ML estimates for materials that may not exist:

| crystal | space group | system | theory | remark | result |
|---|---|---|---|---|---|
| Ho2TeS2 | Immm | S vacancy | ML-HSE | further charges may be stable; 4f levels left out | (0/1+) CTL above the VBM 2.10 eV |
| cubic CsBr(110) on tetragonal CdZnTe2(001) [zincblende (100)], fit 2 | - | - | ML-r2SCAN+rVV10 with HSE06 band edges | - | valence band offset ΔE_v (positive if lower in CdZnTe2) -2.23 eV |
| a-Ga0.53Zn0.39W0.08Ox | - | - | ML-r²SCAN | a learned potential made the glass | ε(0) 12.4 |
| Ni(111) on a Nb2C(01−11) substrate | - | - | ML-r2SCAN+rVV10 | this method failed a lab check | interfacial work of separation 4.18 J m⁻² |
| Pd(111) on AlN(10−10) (wurtzite structure) | - | - | ML-r2SCAN+rVV10 with HSE06 band edges | - | Schottky barrier to the conduction band 3.57 eV |
| ML SnSe2 contacted by W(110) | - | - | ML-r2SCAN+rVV10 | - | W_ad (unrelaxed) 6.30 J m⁻² |
| AgAuHfTi(02-21) slab | #148 | - | ML-r²SCAN | - | specific surface energy 1.65 J m⁻² |
| amorphous Sb95La5 oxynitride with 14% N | - | - | ML-r²SCAN | a learned potential made the glass | predicted gap with tail states 2.25 eV |
| orthorhombic Ag3AsS4(110) contacted by MAX-phase Zr2InN(0001) | - | - | ML-r2SCAN+rVV10 with HSE06 band edges | this method failed a lab check | Schottky barrier to the conduction band 0.72 eV |
| BeTe(110)–HfIr3 interface | - | - | ML-r²SCAN | - | interfacial energy γ 0.94 J m⁻² |
| Pd3MgAl2 | P4/mmm | - | ML-r²SCAN | - | K_0 144 GPa |
| Ir2SiTh | #123 | - | ML-GGA-PBEsol | - | K_0 206 GPa |
| amorphous Ga22Te78 | - | - | ML-r2SCAN+D3 | a learned potential made the glass | predicted electronic band gap ignoring tail states 0.95 eV |
| Al4Ga2O45Sr14Y14 | #12 | - | ML-r2SCAN+rVV10 | - | shear modulus G 71 GPa |
| As3Cd2Cs3S5Sr2(11-1) slab | #15 | - | ML-r2SCAN+D4 | - | valence band maximum below the vacuum level 3.51 eV |
| AlBa2S5Sb | #62 | - | ML-DD-r2SCANH with spin-orbit coupling | - | predicted bandgap 3.77 eV |
| ML Sb2Te3 contacted by IrO2(110) | - | - | ML-r2SCAN+rVV10 with HSE06 band edges | this method failed a lab check | Schottky barrier to the conduction band 0.07 eV |
| Ir host with Cd solute at T = 900 K | - | - | ML-r²SCAN | - | free energy of grain boundary segregation -0.78 eV |
| a-PTaO5–GaAs interface | - | - | ML-r2SCAN with hybrid band edges | a learned potential made the glass; this method failed a lab check | conduction band offset ΔE_c (positive if lower in GaAs) 1.54 eV |
| AlGaN2(000-1)–Ta2Ni interface | - | - | ML-r2SCAN with HSE06 band edges | this method failed a lab check | Schottky barrier to the conduction band 1.78 eV |
| Gd3O12Y5 | #230 | vacancy-mediated O self-diffusion, ion charge: -2, path: the easiest | ML-HSE06 on a learned potential's paths | - | diffusion barrier 0.54 eV |
| amorphous Y35Hf26Al21Ba18 oxide | - | - | ML-r2SCAN+rVV10 | a learned potential made the glass | dens. 5.92 g/cm^3 |
| Sn2H28C15Br6N6 | #160 | - | ML-r2SCAN+rVV10 | - | valence-band hole effective mass 3.05 m_e |
| AgBi2N3Te | #166 | - | ML-r2SCAN+rVV10 | - | shear modulus G 19.4 GPa |